Estimates, from a fitted model

# ML-estimated band gap [eV]; ML-estimated volume per atom [Å^3]; ML-estimated total thermal conductivity [W/mK]
KFe2InO5: 1.90, 12.9, 5.3
In0.8Tb0.2CuS2: 1.63, 21, 1.41
ZrZn3S2Cl6 (#14): 3.44, 24, 0.98
Co2GeSe4: 0.80, 19.0, 2.08
AlP0.95Sb0.05: 2.20, 21, 29.0
ZnNi2SiS4: 1.37, 17.4, 2.65
BaHgGeS4: 3.12, 26, 0.74
Dy(BO2)3: 7.00, 9.7, 5.5
Ce3SeO7: 2.98, 15.1, 1.97
CdSe0.53S0.47 (#160): 1.94, 27, 6.2
Cs2KTbI6: 3.72, 48, 0.443
SrNiSTe: 0.35, 23, 1.39
RbZn4In5SnSe14: 1.90, 28, 1.18
Mg5Fe3O9F: 2.57, 10.2, 6.6
SbS3: 1.87, 24, 2.01
Sb1.8Bi0.2O3: 3.01, 16.5, 1.43
CsNbSe2O9: 3.57, 16.8, 1.62
ReO1.2S0.8C2: 2.03, 17.4, 6.3
IrSi2.96Ge0.04As3: 1.24, 18.2, 8.2
YMn3Te3AsO9: 2.59, 15.8, 1.58
Cu7MnS5Br: 1.33, 16.9, 0.99
AgAl0.92Ga0.08Se2: 2.55, 24, 0.66
Rb1.95Cu0.05TeS3: 2.08, 32, 0.62
NaMgBr3: 6.05, 27, 0.86
B9Mo3Se22: 1.71, 24, 4.12
Rb2KBBr0.3I5.7: 3.11, 42, 0.339
RbPrTe2: 2.23, 39, 1.53
KSm0.98Ho0.02Se2: 2.90, 30, 2.33
BaAg2Se2: 1.63, 26, 0.64
I-42d In1.5Ga0.5GeSe: 0.66, 27, 2.15
InSb2S4Cl0.85O0.15: 1.82, 24, 0.79
Bi1.26Sb0.74Se2.73S0.27: 0.81, 27, 0.52